Estimated by a model fitted to DFT

When interstitial Au diffusion in polar orthorhombic HfO2 in Pca2_1 (q = 0) is calculated with estimated r2SCAN, the migration barrier is 1.31 eV.
When interstitial Mn diffusion in zinc-blende ZnTe in F-43m (q = 0) is calculated with estimated r2SCAN, the migration barrier is 0.47 eV.